Learned estimates of DFT results for known or invented materials (not first-principles results):

Within ML-r²SCAN+rVV10 with HSE06 band edges, the point defect O$_\text{Se}$ in MoSe$_2$ [#194] (remark: further charges may be stable) is found to have a transition level below conduction band (0/-1) of 0.10 eV.

Pb(Bi) in Ti2Ni2AlBi [I-42d] was studied in ML-HSE06 (remark: further charges may be stable), where its transition level below conduction band (0/-1) equals 0.62 eV.

The point defect Sb$_\text{F}$ in BaMgSbF [#129] was studied in ML-r²SCAN with HSE06 band edges (remark: further charges may be stable), where its transition level below conduction band (0/-1) equals 0.11 eV.

The point defect C$_\text{O}$ in MgP$_2$O$_6$ [#15] was studied in ML-HSE06 (remark: further charges may be stable), where its transition level below conduction band (0/-1) equals 3.90 eV.